{"compound": "Co4RhZr5", "space_group": "P4/mmm", "method": "ML-r2SCAN meta-GGA", "longitudinal wave velocity [km/s]": 5.41}
{"compound": "ScNi2Ga", "space_group": "R-3m", "method": "ML-r2SCAN meta-GGA", "longitudinal wave velocity [km/s]": 5.42}